Properties predicted by machine learning for known or invented materials (not calculations)

(SF₆)(F₂) (No. 2) was studied in ML-r2SCAN+rVV10, where its formation energy equals -1.48 eV/atom.
hexagonal MoS₂(0001) with a cubic ScAl₃(111) overlayer was studied in ML-r2SCAN+rVV10 (remark: this method failed a lab check), where its work of separation equals 0.59 J/m².
Within ML-HSE06 + SOC, In0.9375Al0.0625As0.875Sb0.125/Zn0.9375Mg0.0625Te on GaSb(110) (remark: this method failed a lab check) is found to have an electron barrier from the first layer into the second of 1.48 eV.
the In₀.₈₇₅Al₀.₁₂₅As₀.₆₈₇₅P₀.₃₁₂₅–ZnCdS (31.25% Zn) heterointerface, (001) orientation, at the in-plane lattice constant of InP was studied in ML-HSE06 + SOC (remark: this method failed a lab check), where its electron barrier from the first layer into the second equals 0.10 eV.
CuAu(101)/LiF(001) (rock salt type) was studied in ML-r2SCAN+rVV10 (remark: this method failed a lab check), where its work of separation equals 0.38 J/m².
an OsB₂/BeTe(001) Schottky junction was studied in ML-DFT-r2SCAN, where its interface energy equals 1.94 J/m².
ordered CdTe₀.₈Se₀.₂ (No. 156) was studied in ML-r2SCAN+rVV10, where its bulk modulus equals 43.7 GPa.
Within ML-DFT-r2SCAN, amorphous SiO₂/HfO₂ with a mixed-oxide dipole layer (75% Yb, 25% Li) (remark: a learned potential made the glass; this method failed a lab check; the HfO2 is largely crystalline) is found to have a threshold shift of -0.505 V.
Within an ML model of the study of a defect (r2SCAN+rVV10, against HSE06's band edges), interstitial Al (Alᵢ) in CdSnAsP (No. 24) (remark: further charges may be stable) is found to have a defect's formation energy in mid-gap, under the growth that favours it of 2.59 eV.
Within ML-DFT-PBEsol, TiTaMoRu (No. 216) is found to have a bulk modulus of 241 GPa.
Within ML-DFT-HSE06, H19C17SIN2O11 (P3m1) is found to have an estimated band gap of 3.48 eV.
the ZnTe–In₀.₂₅Al₀.₆₂₅Ga₀.₁₂₅Sb heterointerface, (110) orientation, at the in-plane lattice constant of ZnSe₀.₃₁₂₅Te₀.₆₈₇₅ was studied in ML-HSE06 + SOC (remark: this method failed a lab check), where its hole barrier from the first layer into the second equals -0.72 eV.